Machine-learning estimates, not calculations

monoclinic HfO2, Mo-on-Hf substitution immediately neighbouring C at a site normally held by O | ML-estimated HSE06 (remark: shallow levels aren't counted) | transition level above valence band (+4/+3): 2.32 eV
4H-SiC, complex of substitutional phosphorus on the carbon sublattice and a copper atom at an interstitial site | ML-predicted HSE06 (remark: shallow levels aren't counted) | E(+2/0) − E_VBM: 2.13 eV
wurtzite BeO, complex of the Cu interstitial and Hf substituting for Be at nearest-neighbour separation | ML-estimated HSE06 (remark: shallow levels aren't counted) | E(+1/0) − E_VBM: 7.14 eV
rutile GeO2, one C atom in an interstitial position and substitutional Sb on the Ge site on neighbouring sites | surrogate HSE06 (remark: shallow levels aren't counted) | transition level above valence band (+3/+2): 1.77 eV